tetragonal AlNbWO₆ (P4₂nm) was studied in ML-r2SCAN+U, where its CBM effective mass equals 3 m_e.